# Values estimated by a neural network for materials that may not exist (not simulated directly)

Task: estimate the ML-r2SCAN with HSE06 band edges result for a film of Ni3Ge on β-Ga2O3(001) (remark: this method failed a lab check).
Answer: electron barrier 0.94 eV

Task: estimate the ML-r2SCAN with HSE06 band edges result for Zr2Rh on N-terminated diamond(110) (remark: this method failed a lab check).
Answer: electron barrier 2.82 eV